Predictions of a model fitted to DFT for materials that may not exist (not first-principles results):

- Ni2HfCa (Fm-3m), (110) surface: ML-DFT-PBEsol work function Φ 3.2 eV
- In5La4 (P6_3/mcm, hexagonal): ML-r2SCAN, quasi-harmonic to first order mean linear thermal expansion coefficient at 300 K from r2SCAN 15 10⁻⁶/K
- orthorhombic Ir2Si(010)/orthorhombic GeS(100) interface: ML-r2SCAN+rVV10 with HSE06 band edges (remark: this method failed a lab check) n-type barrier height 0.8 eV
- NbS2Sn (P-6m2, hexagonal): ML-DFT-r2SCAN estimated bandgap energy 0.0 eV
- Bi2MoTe2(0001) surface (R-3m, rhombohedral): ML-DFT-PBEsol work function Φ 4.4 eV
- CrLa3Mn2N9Th4 (P-6m2, hexagonal): ML-r2SCAN+rVV10 bulk modulus 156 GPa
- trigonal Ta2C(10-10)/tetragonal SrS2(112) interface: ML-r2SCAN+rVV10 with HSE06 band edges (remark: this method failed a lab check) n-type barrier height 1.0 eV
- O8PtS2Sr (P-1, triclinic): ML-DFT-r2SCAN formation energy -1.7 eV/atom
- Br6Fr2Sn (Fm-3m, cubic): ML-r2SCAN+rVV10 electron effective mass m* 0.4 m0
- Ca3In2Si3O12 (Ia-3d), Cr on In's site: ML-DFT-HSE06 (remark: further charges may be stable) donor level (+/0) above Ev 1.2 eV
- Cu2K2S4Th (C2/m, monoclinic): ML-r2SCAN+rVV10 effective mass of a hole (m*h) 1.3 m0
- a-ZrO2 with a crystalline IrNb metal gate, with 4.5 interfacial O atoms per nm²: ML-DFT-r2SCAN (remark: a learned potential made the glass; this method failed a lab check) effective workfunction Φ_eff 4.3 eV
- Cu2CdGeS4 (I-42m), neutral Cd vacancy, Cd-rich: ML-DFT-r2SCAN E_form 1.9 eV
- Cu2ZnGeS4 (I-42m), Li on Cu's site, in the growth that favours it most: ML-r2SCAN with HSE06 band edges (remark: further charges may be stable) formation energy with the Fermi level at midgap 0.2 eV
- Sc2ZrO5 (Pmmn): ML-r2SCAN, quasi-harmonic to first order mean linear thermal expansion coefficient at 300 K from r2SCAN 7 10⁻⁶/K
- Cl4NaNbO (C2, monoclinic): ML-r2SCAN+rVV10 formation energy -2.0 eV/atom